Surrogate-model predictions

* film of LaGa2(0001) on Rh2O3(010): ML-estimated r2SCAN+rVV10 (remark: this method failed a lab check: work of separation) interface separation energy 4.21 J m-2
* film of Hf5Al3N(10-11) on RbErO2(10-14): ML-estimated r2SCAN+rVV10 (remark: this method failed a lab check: work of separation) interface separation energy 1.58 J m-2
* film of Mo(100) on RuO2(101): ML-estimated r2SCAN+rVV10 interface separation energy 4.22 J m-2
* film of RhTe(10-10) on TaSe3(001): ML-estimated r2SCAN+rVV10 interface separation energy 0.37 J m-2
* film of PtIn2(110) on Cu2CdGeTe4(001): ML-estimated r2SCAN+rVV10 (remark: this method failed a lab check: work of separation) interface separation energy 0.97 J m-2
* film of Pd(111) on Pd4Se(001): ML-estimated r2SCAN+rVV10 interface separation energy 3.15 J m-2
* film of Cu3Al(021) on Tc(10-11): ML-estimated r2SCAN+rVV10 interface separation energy 4.19 J m-2
* Cmc21 Ag5SbS4(010) on R-3m RbLaS2(0001): ML-estimated r2SCAN+rVV10 interface separation energy 0.24 J m-2
* film of CuAu(110) on Mo(110): ML-estimated r2SCAN+rVV10 interface separation energy 4.06 J m-2
* film of CrB4(101) on TmOI(001): ML-estimated r2SCAN+rVV10 (remark: this method failed a lab check: work of separation) interface separation energy 0.57 J m-2
* Fm-3m MnS(100) on Pna21 ZnSiN2(010): ML-estimated r2SCAN+rVV10 interface separation energy 1.85 J m-2
* film of CdF2(110) on Ca3SnO(110): ML-estimated r2SCAN+rVV10 interface separation energy 2.4 J m-2
* film of TiTe2(0001) on TaS3(10-1): ML-estimated r2SCAN+rVV10 interface separation energy 0.22 J m-2
* TiN(001)/PdSi(011) interface: ML-estimated r2SCAN+rVV10 (remark: this method has passed no lab check, and failed one on pairs that react) work of interfacial separation per unit area 1.65 J m-2
* film of La2BiO2(101) on Nb(100): ML-estimated r2SCAN+rVV10 interface separation energy 2.32 J m-2
* R-3m Bi4Se3(0001) on Pm-3m TbHg(110): ML-estimated r2SCAN+rVV10 interface separation energy 1.85 J m-2